Task: estimate the ML-r²SCAN result for monoclinic TmRhZr [C2/m].
Answer: shear modulus G 36 GPa

Task: estimate the ML-r2SCAN with hybrid band edges result for amorphous Ti0.7Y0.3S1.85 on 4H-SiC (remark: a learned potential made the glass; this method failed a lab check).
Answer: CBO (Ti0.7Y0.3S1.85 minus 4H-SiC) -0.1 eV